Output of a DFT surrogate (not first-principles results).

| Formula | Space group | System | Theory | Remark | Result |
|---|---|---|---|---|---|
| glassy Ge0.87Bi0.09Al0.04Ox | - | - | ML-r²SCAN with HSE06's shift | a learned potential made the glass; this method failed a lab check | estimated optical band gap (Tauc) 4.80 eV |
| ScMo2N4 | #194 | (20-23)-oriented surface | ML-DFT-r2SCAN | - | surface energy γ 1.79 J m-2 |
| Sn(100)/monolayer arsenene junction | - | - | ML-r²SCAN+rVV10 | - | unrelaxed W_sep 0.40 J m-2 |
| R-3 TiNb3O6(10-11) on F-43m AlAs(110), fit 2 | - | - | ML-r²SCAN+rVV10 | this method failed a lab check | ideal work of separation 1.17 J m-2 |